crystal; method; remark; work of interfacial separation [J/m^2]
cubic LuS(100)/rhombohedral CaPdF6(01-12) junction; ML-r2SCAN+rVV10; this method failed a lab check; 5.75
cubic Ni(111)/Fe3In2Ge4(001) [Cmcm] junction; ML-r2SCAN+rVV10; this method failed a lab check; 3.22
orthorhombic Bi2SiO5(100)/cubic C(111) junction; ML-r2SCAN+rVV10; this method failed a lab check; 3.86
cubic Al(110)/orthorhombic Tl2BeF4(001) junction; ML-r2SCAN+rVV10; this method failed a lab check; 0.57
P63mc CdBr2(0001) [4H polytype] on Fm-3m TiN(100); ML-r2SCAN+rVV10; this method failed a lab check; 0.46
hexagonal BaAg5(10-10)/cubic Si(100) junction, coincidence cell 2; ML-r2SCAN+rVV10; this method failed a lab check; 1.93
P42/mnm Ti2N(110) on C2/c BiVO4(010); ML-r2SCAN+rVV10; this method failed a lab check; 3.74
tetragonal TeO2(100)/cubic Cu(110) junction, coincidence cell 3; ML-r2SCAN+rVV10; this method failed a lab check; 1.26